Machine-learning estimates, not calculations

Task: estimate the estimated HSE06 result for the Ba–Zn complex (BaGa–ZnGa) in zincblende gallium monoarsenide (remark: shallow levels aren't counted).
Answer: (+/0) defect level above the top of the valence band 0.04 eV